Rough figures, taken from calculations and perturbed at random

According to approximate r²SCAN, migration of the vanadium interstitial in polar orthorhombic HfO2 (+2 charge state, unpaired electrons: 3) (remark: r2SCAN's barrier changed by +0.32 eV from the smaller supercell to the larger, so it may not be converged in the cell's size) has a migration energy barrier along the [0 0 1] direction of 2.77 eV. According to approximate HSE06, a nearest-neighbor pair of hafnium on the aluminum site and substitutional hafnium on the aluminum sublattice in θ-Al2O3 has a +2/+1 ionization level above the VBM of 4.47 eV.